A fitted model's guesses for known or invented materials (not calculations).

ML-HSE06 + spin-orbit coupling predicts that ZnS0.0625Te0.9375/CdS0.9375Te0.0625 on GaSb(001) (remark: this method failed a lab check) has a barrier height for holes going from ZnS<sub>0.0625</sub>Te<sub>0.9375</sub> to CdS<sub>0.9375</sub>Te<sub>0.0625</sub> of 0.92 eV.